Estimates from a network trained on simulations for possibly hypothetical materials

With ML-r²SCAN+rVV10, we obtain for Ce$_{2}$SeS$_{6}$Br$_{6}$ (P-1, no. 2) a hole effective mass of 9.2 m_0.
With ML-r²SCAN+U, we obtain for CaRuO$_{5}$ (P2$_{1}$/c, no. 14) a hole effective mass of 7.6 m_0.